CdS/In0.875Al0.125As0.3125P0.6875 on In0.9375Ga0.0625P(001) by ML-HSE06 with spin–orbit coupling (remark: this method failed a lab check) → electron barrier from the first layer into the second 0.26 eV